ML estimates (not first-principles results)

AlBi3O6 (P21/c, No. 14)
functional: ML-r2SCAN + spin-orbit coupling
spin-splitting energy ΔE (VB): 0.00 meV

Cu4Hf2Se6S (P321, No. 150)
functional: ML-r2SCAN + spin-orbit coupling
spin-splitting energy ΔE (VB): 2.18 meV

La2H4Se (R-3m, No. 166)
functional: ML-r2SCAN + spin-orbit coupling
spin-splitting energy ΔE (VB): 0.00 meV

NbK2F7 (P21/c, No. 14)
functional: ML-r2SCAN + spin-orbit coupling
spin-splitting energy ΔE (VB): 0.00 meV

Ag3Ge5As6 (I-4, No. 82)
functional: ML-r2SCAN + spin-orbit coupling
spin-splitting energy ΔE (VB): 8.42 meV

RhBiCa3O6 (R-3c, No. 167)
functional: ML-r2SCAN + spin-orbit coupling
spin-splitting energy ΔE (VB): 0.00 meV

TlSrPS4 (P21/m)
functional: ML-r2SCAN + spin-orbit coupling
spin-splitting energy ΔE (VB): 0.00 meV

NbRb3O4 (Pnma, No. 62)
functional: ML-r2SCAN + spin-orbit coupling
spin-splitting energy ΔE (VB): 0.00 meV

Cr7H11NO7 (P21)
functional: ML-r2SCAN + spin-orbit coupling
spin-splitting energy ΔE (VB): 0.42 meV

ScLaTe2O7 (C2, No. 5)
functional: ML-r2SCAN + spin-orbit coupling
spin-splitting energy ΔE (VB): 1.59 meV

LiClO2 (P42/ncm, No. 138)
functional: ML-r2SCAN + spin-orbit coupling
spin-splitting energy ΔE (VB): 0.00 meV

K2LiTaSe4 (C2)
functional: ML-r2SCAN + spin-orbit coupling
spin-splitting energy ΔE (VB): 0.15 meV